compound & method & shortest distance across [Å] \\
\hline
TiN(100)/ZnAl$_{2}$Se$_{4}$(100) stack & ML-r2SCAN+rVV10 & 2.83 \\
Ag$_{2}$BaSnS$_{4}$(010)/MnTiO$_{3}$(0001) stack & ML-r2SCAN+rVV10 & 2.52 \\